Estimates for ideal, clean interfaces

a trigonal Ta₂C (0001)/cubic HfN (100) stack was studied in surrogate r2SCAN+rVV10, where its work of separation equals 2.95 J/m^2.
Within surrogate r2SCAN+rVV10, a cubic BaO (100)/trigonal La₂O₂S (011̄1) stack is found to have a work of separation of 0.84 J/m^2.
Within surrogate r2SCAN+rVV10, a tetragonal CuAlSe₂ (110)/monoclinic Sr₂B₂O₅ (001) stack is found to have a work of separation of 1.15 J/m^2.
a hexagonal TiSe (101̄0)/orthorhombic NiGe (001) stack was studied in surrogate r2SCAN+rVV10, where its work of separation equals 1.13 J/m^2.
a cubic C (100)/tetragonal Cu₂ZnSnSe₄ (100) stack was studied in surrogate r2SCAN+rVV10, where its work of separation equals 2.17 J/m^2.
Within surrogate r2SCAN+rVV10, a monoclinic ZrTe₃ (001)/hexagonal FeSn (101̄0) stack is found to have a work of separation of 0.63 J/m^2.
an orthorhombic Y₃Ge₄ (001)/C49 ZrSi₂ (001) stack was studied in surrogate r2SCAN+rVV10, where its work of separation equals 1.8 J/m^2.
a tetragonal FePt (100)/cubic MgAu (110) stack was studied in surrogate r2SCAN+rVV10, where its work of separation equals 3.07 J/m^2.
Within surrogate r2SCAN+rVV10, Si₃N₄ (101̄0) (α-silicon nitride structure) with a Pb (111) overlayer (remark: this method failed its lab check) is found to have a work of separation of 1.24 J/m^2.
Within surrogate r2SCAN+rVV10, an orthorhombic ZrSi (010)/rhombohedral Bi₂Se₃ (0001) stack (remark: this method failed a lab check: work of separation) is found to have a work of separation of 0.4 J/m^2.
a tetragonal Fe₂B (001)/cubic Sc₄C₃ (100) stack was studied in surrogate r2SCAN+rVV10 (remark: this method failed a lab check: work of separation), where its work of separation equals 3.1 J/m^2.
a tetragonal Hf₃Si₂ (100)/hexagonal Nb₃Te₄ (101̄0) stack was studied in surrogate r2SCAN+rVV10, where its work of separation equals 2.38 J/m^2.